Approximate values from a learned model for materials that may not exist.

Li6Ti4Te9 (space group P-3m1), (10-10)-oriented surface / ML-r2SCAN+rVV10 / ionization potential (IP): 4.39 eV
Sr2La6ZrPd (space group Fm-3m) / ML-DFT-r2SCAN / bulk modulus K: 28.1 GPa